Every entry in this file is a machine-learned estimate of what the listed functional would return, not a calculated or measured result. Some random noise has been added.

In the case of the interface between Co(0001) and pseudobrookite-type Ta3N5(011) containing F at a dose of 1.1e15 cm^-2 (remark: not checked against measurements), the work of adhesion (energy per area to part the interface into relaxed surfaces, leaving the impurity where the energy is lower) from surrogate r²SCAN is about 1.2 J/m2.
The surrogate HSE06 E_bind (positive means attraction) for neutral pair from neutral constituents for a Cu interstitial adjacent to substitutional Mo (Cu_i–Mo_Si) in silicon is about 1.95 eV.
We report the surrogate HSE06 pairing energy (isolated neutral defects minus neutral pair, positive if bound) for the Se_S substitutional defect paired with Co at a site normally held by Mo at nearest-neighbour distance in MoS2 monolayer as about 0.56 eV.
Result for a complex of platinum in an interstitial position and sodium in an interstitial position in rhombohedral LaAlO3 (R-3c), surrogate HSE06 level, pair binding energy (energy cost of separating the pair) for neutral defects: about 1.0 eV.
Turning to N on Ge's site next to interstitial S in diamond-cubic Ge (Fd-3m), the surrogate HSE06 association energy for neutral defects (energy released on pairing) amounts to 2.3 eV.
Our surrogate HSE06 estimate of the binding energy (positive if they attract) (between neutral defects) for interstitial H next to interstitial vanadium in zinc-blende ZnS (F-43m) is 2.6 eV.
The surrogate HSE06 value of the binding energy of the complex (neutral pair from neutral constituents, positive if bound) for a substitutional Sr impurity neighboring Fe in an interstitial position in diamond-cubic Ge (No. 227) is 2.6 eV.
Checked the surrogate r²SCAN segregation energy (energy change on moving the dopant from inside the semiconductor to its most stable interface site) for the P_Si substitutional defect placed at the Mo3Si (A15)-on-Si(110) interface (remark: an idealized interface) and got -0.53 eV.
The short answer is that the surrogate r²SCAN relaxed film-substrate work of separation for ZrO2(001) (tetragonal zirconia type) covered first with a sheet density of 2.3e14 F atoms per cm² and then with Ag(111) (remark: not checked against measurements) is 1.0 J/m2.
Evaluating the relaxed work of separation (impurity left on the energetically preferred surface) for the Sb(0001)/Re-terminated rhenium diboride-type ReB2(0001) junction incorporating O at a dose of 1.4e15 cm^-2 (remark: not checked against measurements) with surrogate r²SCAN gives about 0.1 J/m2.
